Properties predicted by machine learning

When CsGd(CO3)2 (P-1) is calculated with ML-r²SCAN, the minimum phonon thermal conductivity is 0.779 W m⁻¹ K⁻¹.